Estimates, from a fitted model

# ML-estimated electron work function [eV]; ML-estimated heat of formation [eV/at.]
H6Sn2Se: 4.54 0.07
ScSe2: 5.04 -1.5
Sn0.85Bi0.035Sb0.1152As0.0048Pt (P63/mmc): 4.73 -0.54
ErAl3C3: 3.15 -0.50
CsRuP: 2.11 -0.62
Al0.25Zn0.75: 4.26 -0.06
YbTe2: 4.58 -1.2
Al1.99Si0.01O3: 4.85 -3.5
Ce0.75Er0.25 (Fm-3m): 2.86 -0.08